Task: estimate the ML-HSE06 + SOC result for the Ge₀.₉₆₈₇₅Sn₀.₀₃₁₂₅/Si₀.₇₁₈₇₅Ge₀.₂₈₁₂₅ heterojunction, strained to Si₀.₉₆Ge₀.₀₄ (001) (remark: this method failed a lab check).
Answer: valence band offset of the first layer with respect to the second layer 0.84 eV

Q: What does ML-HSE06 + SOC give for the Hg₀.₃₁₂₅Zn₀.₆₈₇₅S₀.₃₁₂₅Se₀.₆₈₇₅/Si₀.₈₇₅Sn₀.₁₂₅ heterojunction, strained to Ge (110) (remark: this method failed a lab check)?
A: The valence band offset of the first layer with respect to the second layer is -0.82 eV.

Task: estimate the ML-HSE06 + SOC result for the In₀.₁₈₇₅Ga₀.₈₁₂₅Sb/InP₀.₆₈₇₅Sb₀.₃₁₂₅ heterojunction, strained to GaSb (001) (remark: this method failed a lab check).
Answer: valence band offset of the first layer with respect to the second layer 0.52 eV

Q: What does ML-HSE06 + SOC give for the MgTe/CdSe₀.₁₂₅Te₀.₈₇₅ heterojunction, strained to CdSe₀.₀₆₂₅Te₀.₉₃₇₅ (110) (remark: this method failed a lab check)?
A: The valence band offset of the first layer with respect to the second layer is -0.64 eV.